These calculated values have been blurred a little, so none is exact.

Applied to a vacancy of O next to a vacancy of Sc in cubic Sc2O3 (Ia-3), approximate DFT-HSE06 gives the E<sub>b</sub> for V<sub>O</sub><sup>+</sup> + V<sub>Sc</sub><sup>3-</sup> → (V<sub>O</sub>–V<sub>Sc</sub>)<sup>2-</sup> (> 0 is attractive) as 1.0 eV.
With exchange and correlation described by approximate DFT-r2SCAN, the upper bound on the migration barrier in the (1 0 0) plane for diffusion of the Sn<sub>Hf</sub>-V<sub>Hf</sub> complex in monoclinic hafnia (q = -4) is 3.10 eV.
Method: approximate r2SCAN with HSE06 band edges; property: p-type SBH; structure: the interface between Pt<sub>3</sub>Pb and SiGe(001) (remark: this method failed its lab check); value: -0.04 eV.
The valence band offset of ZrS<sub>2</sub> with respect to MoSe<sub>2</sub> for a MoSe<sub>2</sub>/ZrS<sub>2</sub> van der Waals heterostructure (remark: this method failed a lab check: barrier for holes), according to approximate r2SCAN+rVV10 with HSE06 band edges, is about -1.2 eV.
For diffusion of the C<sub>O</sub>-V<sub>O</sub> complex in rhombohedral lithium tantalate (q = 0) (remark: The lowest form's or the saddle's largest moves, in the smaller cell and then in HSE06, add up to over 0.8 Å, so HSE06's value is less sure), the E<sub>mig</sub> within the (0 0 1) plane at the approximate DFT-HSE06 level of theory is about 2.16 eV.
For interstitial Zn diffusion in orthorhombic yttrium trifluoride (q = +2), we find the approximate DFT-r2SCAN migration energy (E<sub>m</sub>) parallel to [0 1 0] to be about 0.98 eV.
What does approximate r2SCAN+rVV10 give for the work of separation without relaxation of 1L-α-In<sub>2</sub>Se<sub>3</sub> (tetrahedral In down) supported on Au(100)? 0.6 J/m².
For the As_Si defect with 1 Ti and 3 Si in its coordination shell at site 7 in plane 1 of the Si/a-Ti<sub>0.50</sub>Si<sub>0.50</sub> junction (wide sample 5), the change in electron barrier height (ΔΦ<sub>B</sub>,n) expected from approximate HSE06 + SOC is about -0.1 eV.
In this work, the work of separation for AuSn<sub>4</sub>(010) deposited on Ni<sub>3</sub>S<sub>2</sub>(10-11) at the approximate r2SCAN+rVV10 level is 0.79 J/m².
The approximate DFT-r2SCAN result for the E<sub>mig</sub> for 3D diffusion of B migration by the interstitial mechanism in ZnSe (F-43m, zinc-blende, charge +1) is 1.40 eV.
The vacancy formation energy that approximate DFT-r2SCAN assigns to Cu migration by the vacancy mechanism in Ti (P63/mmc, hcp, on Ti's site, paired with a vacancy of Ti) is 2.17 eV.
If you need the impurity segregation energy (interface minus bulk AlN) for Sn_Al or Sn_Ga at the AlN/GaN(0001) interface (0.71×10¹⁴ per cm²), approximate DFT-r2SCAN gives about -0.07 eV.
According to approximate HSE06 + SOC, the segregation energy with respect to a bulk site for As for Si in plane 4 (site 4, with 4 Si as neighbours) at a contact of amorphous Ti0.50Si0.50 on Si, sample 15 equals about -0.70 eV.
Using approximate DFT-HSE06, we find that the E<sub>b</sub> for neutral pair from neutral constituents (> 0 is attractive) for a defect pair of a S dopant on a N site and a Be dopant on a B site in c-boron nitride is 6.27 eV.
At the approximate r2SCAN+rVV10 with HSE06 band edges level, the n-type SBH for 1L-MoTe<sub>2</sub> supported on Pb(110) (remark: this method failed a lab check: a barrier's change between two contacts, against spectra) is 0.19 eV.
We consider Te_As or Te_P at the In<sub>0.5</sub>Ga<sub>0.5</sub>As/InP(001) interface (1.43×10¹⁴ per cm²), for which the approximate DFT-r2SCAN impurity segregation energy (interface minus bulk InP) is 0.0 eV.
